Within ML-r2SCAN, LaCoNiAs2 (space group I-4m2) is found to have a formation energy of -0.83 eV per atom.
Within ML-r2SCAN+rVV10, hexagonal AgCoO2(0001) on cubic C(111) (remark: this method failed a lab check) is found to have a work of separation of 2.44 J/m².
Within ML-r2SCAN+U, CaCuO3 (space group P63/mmc) is found to have a shear modulus of 42.7 GPa.
Within ML-r2SCAN, Mg2Sc5GeTe2As3 (space group R-3m) is found to have a bulk modulus of 74 GPa.
lithium barium fluoride (LiBaF3) (space group Pm-3m) (at 300 kelvin) was studied in ML-r2SCAN, where its isotopically pure lattice thermal conductivity equals 3.8 W/(m K).
Within ML-HSE06, a germanium-on-zirconium substitution in Zr3O3N2 (space group Cm) (remark: further charges may be stable) is found to have a transition level above valence band (0/-1) of 3.34 eV.
Within ML-HSE06, Cd3Co2O6 (space group R-3c) is found to have an estimated band gap of 2.40 eV.
Within ML-HSE06, interstitial Cs in Cs7NaNd7CuS16 (space group P21) (remark: further charges may be stable; 4f levels left out) is found to have a transition level above valence band (+1/0) of 1.45 eV.
the LaPO4(010) (monazite structure)/Ag(111) interface was studied in ML-r2SCAN+rVV10 with HSE06 band edges, where its electron barrier equals 3.60 eV.
Within an ML model of the study of a defect (r2SCAN+rVV10, against HSE06's band edges), interstitial Pt in K2(SH)I (space group P21/m) (remark: further charges may be stable) is found to have a defect's formation energy in mid-gap, under the growth that favours it of 2.90 eV.
KCuSi10O21 (space group Cm) was studied in ML-r2SCAN+rVV10, where its bulk modulus equals 40.9 GPa.
Within ML-r2SCAN, La9Al (space group P-6m2) is found to have a shear modulus of 15.6 GPa.
A single Au ↔ P site swap in TiAuP (space group Pnma) (charge: 0) was studied in ML-r2SCAN, where its energy to exchange two nearby atoms equals 1.82 eV.
Sb4Ru3Ni (space group P4/mmm) was studied in ML-r2SCAN, where its bulk modulus equals 155 GPa.
Ca2MnPdN (space group P4/mmm) was studied in ML-r2SCAN, where its plasma frequency equals 2.99 eV.
Sr4Dy4Ga3AlO16 (space group Cm) was studied in ML-r2SCAN, over all directions, where its mean electron effective mass equals 0.48 electron masses.
amorphous Hf-Lu-Mg-O (cation ratio Hf:Lu:Mg = 78:15:7) was studied in ML-r2SCAN with HSE06's shift (remark: a learned potential made the glass; this method failed a lab check), where its estimated Tauc gap equals 5.50 eV.
Within ML-r2SCAN, a stack with a mixed oxide of barium (75%) and silver (25%) between amorphous SiO2 and amorphous HfO2 (remark: a learned potential made the glass; this method failed a lab check; the HfO2 is largely crystalline) is found to have a threshold shift of -1.344 V.
Within ML-r2SCAN, AgZn2AsSe4 (space group I-42m) is found to have a mean electron effective mass of 0.49 electron masses.
Mg3Zr10MoRh6 (space group Pm) was studied in ML-r2SCAN, where its estimated band gap equals 0.00 eV.
Within ML-r2SCAN, a single O ↔ Pd site swap in Pd3O7 (space group Im-3m) (charge: 0) is found to have an energy to exchange two nearby atoms of 3.42 eV.
Within ML-r2SCAN+rVV10, FrAcS2 (02-21) (space group R-3m) (from the bulk band edges) is found to have an ionization potential of 4.61 eV.
Within ML-r2SCAN, the (0001) surface of NaNb3Te4 (space group P-3m1) is found to have a surface energy of 0.41 J/m².
Within ML-r2SCAN+rVV10 with HSE06 band edges, P21/m ZrSe3(001) on Fm-3m CaO(100) is found to have a valence offset (film less substrate) of 0.06 eV.
Within ML-r2SCAN, LaYCrO6 (space group C2) (at 300 K) is found to have an isotopically pure lattice thermal conductivity of 2.25 W/(m K).
Within ML-r2SCAN, amorphous Sr41H59 at 1.704 g/cm³ (remark: a learned potential made the glass) is found to have a static dielectric constant of 10.3.
amorphous Ti20As16Te8S56 was studied in ML-r2SCAN with HSE06's shift (remark: a learned potential made the glass; this method failed a lab check), where its estimated Tauc gap equals 1.51 eV.
Sc8IrIn2 (space group Immm) was studied in ML-r2SCAN+rVV10, where its bulk modulus equals 76 GPa.
Within ML-r2SCAN+rVV10, Sr2IrZn (102) (space group Amm2) is found to have a work function of 2.82 eV.
a Zn0.1875Mg0.8125Se0.625Te0.375/Ga0.25In0.75Sb heterostructure grown on GaSb(110) was studied in ML-HSE06+SOC (remark: this method failed a lab check), where its hole barrier from the first layer into the second equals -1.98 eV.
Within ML-r2SCAN, SrAg4Sn2 (210) (space group P42/mnm) is found to have a work function of 3.88 eV.
ZnSiO2 (space group Ima2) was studied in ML-r2SCAN, where its mean electron effective mass equals 0.70 electron masses.